Approximate values from a learned model for known or invented materials (not calculations):

Formula & Space group & Case & Theory & Remark & Result \\
\hline
C$_9$H$_{20}$LiN$_3$O$_2$Se & P$\bar{1}$ & - & ML-r²SCAN+SOC & - & spin-splitting parameter α of the valence band 0.000 eV Å \\
BaCaBiAt & R3m & - & ML-r²SCAN+rVV10 & - & DOS effective mass m$_d$* of the conduction band 1.0 m_0 \\
NaCdBr$_2$F & P2$_1$/m & - & ML-r²SCAN+rVV10 & - & density of states effective mass of holes 5 m_0 \\
Sm2SeS2 & P21/c & - & ML-r2SCAN & 4f levels left out & predicted volume deformation potential of the minimum direct band gap 1.7 eV \\
Au$_5$La$_2$ & C2/m & neutral V$_{La}$, La-rich & ML-r2SCAN & - & change in total magnetic moment 0.0 μB \\
Ag2InBS4 & I-4 & - & ML-r2SCAN & - & hydrostatic piezoelectric strain coefficient (magnitude) 0.0 pC/N \\
Rb$_2$CaCoBr$_6$ & P2/m & - & ML-r²SCAN+U & - & DOS effective mass m$_d$* of the conduction band 18 m_0 \\
NaTlS$_2$O$_7$ & P1 & 300 K & ML-r2SCAN & - & isochoric heat capacity per unit volume 1.9 MJ/(m³ K) \\